KCs4F5 (space group I4/m) | ML-r2SCAN | mass density: 4.3 g cm⁻³